These notes report only estimates from a machine-learned model of what the named methods would give, not calculations or measurements. Some random noise has been added.

The entry for the C_{O}–H_{O} center in rutile tin(IV) oxide records the ML-HSE06 binding energy Eb (energy cost of separating the pair) for neutral defects as about 0.5 eV.
Question: For a defect pair of interstitial vanadium and a vacant N site in alpha-GaN, what is the association energy (isolated defects minus complex) for neutral pair from neutral constituents in ML-HSE06? Answer: 2.89 eV.
With exchange and correlation described by ML-HSE06, the binding energy (positive if they attract) (between neutral defects) for the complex formed by Se on the O site and Na on the Al site in alpha-Al2O3 (#167) is 1.2 eV.
Evaluating the pair binding energy for neutral defects (positive means attraction) for a defect pair of a Zr vacancy and a H interstitial defect in ZrHfO4 (Pc, ordered alloy) with ML-HSE06 gives about 5.12 eV.
We report the ML-HSE06 E_bind (positive = bound) for neutral pair from neutral constituents for a S_Te-As_Te pair in zincblende CdTe (#216) as 0.21 eV.
The binding energy for neutral defects (> 0 is attractive) for a C–N defect pair (C_{Te}–Nᵢ) in zinc-blende ZnTe, according to ML-HSE06, is 3.3 eV.
The binding energy (positive if they attract) (between neutral defects) that ML-HSE06 assigns to S on O's site next to interstitial Nb in anatase TiO2 (I41/amd) is 0.5 eV.
We consider a substitutional vanadium impurity at the Sn site adjacent to Li in an interstitial position in tetragonal OSn, for which the ML-HSE06 binding energy of the complex (neutral defects, positive means attraction) is 0.5 eV.
Next is a vacancy of Ti next to Re on Sr's site in tetragonal SrTiO3 (I4/mcm), where ML-HSE06 puts the pair binding energy (isolated defects minus complex) for neutral pair from neutral constituents at about 5.7 eV.
ML-HSE06 puts the neutral complex binding energy for the Mn adatom adjacent to one Au atom adsorbed on the sheet in WSe₂ monolayer at about 2.4 eV.
We consider Cl on O's site next to interstitial vanadium in β-Ga2O3 (C2/m), for which the ML-HSE06 pair binding energy (isolated defects minus complex) for neutral defects is about -1.4 eV.
The ML-HSE06 number for the pairing energy (neutral pair from neutral constituents, energy cost of separating the pair) of the Li-Na pair (Liᵢ–Na_Ga) in zinc-blende gallium phosphide (F4̄3m) is about 2.2 eV.
Within ML-HSE06, the binding energy (positive if they attract) (between neutral defects) for C on O's site next to interstitial Au in rutile GeO2 (P42/mnm) comes to about 2.1 eV.
Entry for an As-for-Te substitution paired with a Sr-for-Cd substitution in zinc blende CdTe (F4̄3m, no. 216): ML-HSE06 association energy (neutral defects, > 0 is attractive) = about 0.3 eV.
According to ML-HSE06, the binding energy (positive if they attract) (between neutral defects) for a pair made of Al in an interstitial position and Ga-site Hf in alpha-gallium nitride equals 0.1 eV.
